{"formula": "β-Ga₂O₃ (010)–MoAl₅ interface", "xc": "ML-r2SCAN with HSE06 band edges", "remark": "this method failed a lab check", "electron barrier [eV]": 0.0}
{"formula": "AlGaN₂ (0001)–Pd₃Sn interface", "xc": "ML-r2SCAN with HSE06 band edges", "remark": "this method failed a lab check", "electron barrier [eV]": 1.9}
{"formula": "ZnS (001)–HfZn₂ interface", "xc": "ML-r2SCAN with HSE06 band edges", "remark": "this method failed a lab check", "electron barrier [eV]": 1.2}
{"formula": "Hf3Si2 on 4H-SiC(0001)", "xc": "ML-r2SCAN with HSE06 band edges", "remark": "this method failed a lab check", "electron barrier [eV]": 0.9}
{"formula": "AlN (0001̄)–ZrNi₂Ga interface", "xc": "ML-r2SCAN with HSE06 band edges", "remark": "this method failed a lab check", "electron barrier [eV]": 2.4}
{"formula": "O-terminated diamond (001)–V₃B₂ interface", "xc": "ML-r2SCAN with HSE06 band edges", "remark": "this method failed a lab check", "electron barrier [eV]": 3.2}
{"formula": "Ga₂AsSb (110)–HfGe₂ interface", "xc": "ML-r2SCAN with HSE06 band edges", "remark": "this method failed a lab check", "electron barrier [eV]": 0.1}
{"formula": "N-terminated diamond (110)–PtGe interface", "xc": "ML-r2SCAN with HSE06 band edges", "remark": "this method failed a lab check", "electron barrier [eV]": 2.3}
{"formula": "diamond (001)–NiZn interface", "xc": "ML-r2SCAN with HSE06 band edges", "remark": "this method failed a lab check", "electron barrier [eV]": 4.5}
{"formula": "6H-SiC (0001̄)–BaGe interface", "xc": "ML-r2SCAN with HSE06 band edges", "remark": "this method failed a lab check", "electron barrier [eV]": 1.9}
{"formula": "SiGe (001)–Mo₅Si₃ interface", "xc": "ML-r2SCAN with HSE06 band edges", "remark": "this method failed a lab check", "electron barrier [eV]": 0.7}
{"formula": "3C-SiC (001)–HfPd₃ interface", "xc": "ML-r2SCAN with HSE06 band edges", "remark": "this method failed a lab check", "electron barrier [eV]": 0.7}
{"formula": "AlGaN₂ (0001)–ScPt₃ interface", "xc": "ML-r2SCAN with HSE06 band edges", "remark": "this method failed a lab check", "electron barrier [eV]": 2.3}
{"formula": "Si (111)–ScRh interface", "xc": "ML-r2SCAN with HSE06 band edges", "remark": "this method failed a lab check", "electron barrier [eV]": 0.3}
{"formula": "Ge (111)–YPb₃ interface", "xc": "ML-r2SCAN with HSE06 band edges", "remark": "this method failed a lab check", "electron barrier [eV]": 0.4}
{"formula": "Si (001)–La₃Se₄ interface, with segregated Zn", "xc": "ML-r2SCAN with HSE06 band edges", "remark": "this method failed a lab check", "electron barrier [eV]": 0.2}
{"formula": "Si (001)–W₅Si₃ interface, with segregated Sr", "xc": "ML-r2SCAN with HSE06 band edges", "remark": "this method failed a lab check", "electron barrier [eV]": 0.3}
{"formula": "BAs (001)–Ti₂Ga₃ interface", "xc": "ML-r2SCAN with HSE06 band edges", "remark": "this method failed a lab check", "electron barrier [eV]": 1.1}
{"formula": "Zr2Ag on InAlAs2(001)", "xc": "ML-r2SCAN with HSE06 band edges", "remark": "this method failed a lab check", "electron barrier [eV]": 0.4}
{"formula": "GaN (101̄0)–Ni₂Si interface", "xc": "ML-r2SCAN with HSE06 band edges", "remark": "this method failed a lab check", "electron barrier [eV]": 0.9}
{"formula": "VP on GaN(000-1)", "xc": "ML-r2SCAN with HSE06 band edges", "remark": "this method failed a lab check", "electron barrier [eV]": 0.2}
{"formula": "InAs (110)–V₃Rh interface", "xc": "ML-r2SCAN with HSE06 band edges", "remark": "this method failed a lab check", "electron barrier [eV]": -0.4}
{"formula": "InAlAs₂ (001)–ErPt₃ interface", "xc": "ML-r2SCAN with HSE06 band edges", "remark": "this method failed a lab check; 4f levels left out", "electron barrier [eV]": 0.6}
{"formula": "WRh3 on InGaAs2(110)", "xc": "ML-r2SCAN with HSE06 band edges", "remark": "this method failed a lab check", "electron barrier [eV]": 0.0}
{"formula": "Y2Au on β-Ga2O3(-201)", "xc": "ML-r2SCAN with HSE06 band edges", "remark": "this method failed a lab check", "electron barrier [eV]": -0.2}
{"formula": "Si (001)–Rh₂Sn interface, with segregated N", "xc": "ML-r2SCAN with HSE06 band edges", "remark": "this method failed a lab check", "electron barrier [eV]": 0.7}
{"formula": "Nb3Rh on BP(001)", "xc": "ML-r2SCAN with HSE06 band edges", "remark": "this method failed a lab check", "electron barrier [eV]": 1.1}
{"formula": "3C-SiC (001)–NbSn₂ interface", "xc": "ML-r2SCAN with HSE06 band edges", "remark": "this method failed a lab check", "electron barrier [eV]": 0.4}
{"formula": "Si (001)–CrP₂ interface, with segregated Er", "xc": "ML-r2SCAN with HSE06 band edges", "remark": "this method failed a lab check; 4f levels left out", "electron barrier [eV]": 0.3}
{"formula": "Si (001)–Nb₄N₅ interface, with segregated Ba", "xc": "ML-r2SCAN with HSE06 band edges", "remark": "this method failed a lab check", "electron barrier [eV]": 0.4}
{"formula": "AlN (0001̄)–La₅Si₃ interface", "xc": "ML-r2SCAN with HSE06 band edges", "remark": "this method failed a lab check", "electron barrier [eV]": 2.8}
{"formula": "ZrRu on Si(001), with segregated Au", "xc": "ML-r2SCAN with HSE06 band edges", "remark": "this method failed a lab check", "electron barrier [eV]": 0.4}